Surrogate-model predictions

crystal	system	method	remark	CBM-referenced depth of ε(-1/-3) [eV]
3C-SiC	extra F atom between lattice sites and Zn on the Si sublattice on neighbouring sites	ML-predicted HSE06	shallow levels aren't counted	0.15